Rough figures, taken from calculations and perturbed at random

approximate HSE06 gives the first-neighbour pair formed by interstitial N and the O_C substitutional defect in 4H-SiC (P63mc) (remark: O_C–N_i(0) can rearrange into a lower defect; O_C–N_i can rearrange into a lower defect; N_i can rearrange into a lower defect) a binding energy with pair and constituents neutral of 3.05 eV. approximate HSE06 gives a complex of silicon in place of one gallium atom and tin at a gallium site in crystalline InGaZnO4, with Ga and Zn ordered in rows a charge-conserving binding energy for Si_Ga(+1) + Sn_Ga(+1) → Si_Ga–Sn_Ga(+2) of -0.11 eV.